Machine-learning estimates, not calculations

A N interstitial defect next to an O-on-Si substitution in 3C-SiC was studied in ML-estimated HSE06 hybrid DFT, where its binding energy (positive if they attract) (between neutral defects) equals 2.08 eV.